Estimates for ideal, clean interfaces

I-42d CuInS2 (101) covered by R-3m PtCoO2 (01-12) | ML-r2SCAN+rVV10 (remark: this method failed a lab check: work of separation) | work of separation 1.17 J/m²
Pmmn RuB2(110) on P6/mmm ScB2(10-11) | ML-r2SCAN+rVV10 | work of separation 3.62 J/m²
P63/mmc Lu(0001) on P-31c Ti6O(0001) | ML-r2SCAN+rVV10 | work of separation 3.47 J/m²
F-43m SiGe (110) covered by Fd-3m Ge (100) | ML-r2SCAN+rVV10 | work of separation 2 J/m²